{"compound": "orthorhombic Ce2Si7", "space_group": "No. 65", "method": "ML-r2SCAN", "lowest free-carrier plasma energy [eV]": 3.1}
{"compound": "monoclinic Si2In8Rh", "space_group": "No. 12", "method": "ML-r2SCAN", "lowest free-carrier plasma energy [eV]": 3.9}
{"compound": "orthorhombic Ca6Fe5Ga", "space_group": "No. 71", "method": "ML-r2SCAN", "lowest free-carrier plasma energy [eV]": 1.8}
{"compound": "tetragonal BaTiAg2In", "space_group": "No. 119", "method": "ML-r2SCAN", "lowest free-carrier plasma energy [eV]": 1.6}